Surrogate-model predictions

NdN(100) (Fm-3m) grown on CaCrO₄(110) (I4₁/amd) / estimated r2SCAN+rVV10 / work of separation (WoS): 1.17 J/m^2
Fe(100) (Im-3m) grown on Pd₂B(101) (Pnnm) / estimated r2SCAN+rVV10 / work of separation (WoS): 4.04 J/m^2
R-3m Ba3As2O8(0001) on P4/nmm PbClF(001) / estimated r2SCAN+rVV10 / work of separation (WoS): 0.27 J/m^2
Zr(0001) on Ni2Si(210) (Co2Si structure) / estimated r2SCAN+rVV10 (remark: this method has passed no lab check, and failed one on pairs that react) / interfacial cleavage energy: 4.24 J/m^2
Pna21 MgGeN2(010) on Pm-3m PbTiO3(110) / estimated r2SCAN+rVV10 / work of separation (WoS): 1.74 J/m^2
YGe(001) (Cmcm) grown on NbO(100) (Pm-3m) / estimated r2SCAN+rVV10 / work of separation (WoS): 2.48 J/m^2
Ir₂P(100) (Fm-3m) grown on BaO(100) (Fm-3m) / estimated r2SCAN+rVV10 (remark: this method failed a lab check: work of separation) / work of separation (WoS): 1.84 J/m^2
P4/nmm NaMgAs(001) on F-43m CdSe(100) / estimated r2SCAN+rVV10 / work of separation (WoS): 0.71 J/m^2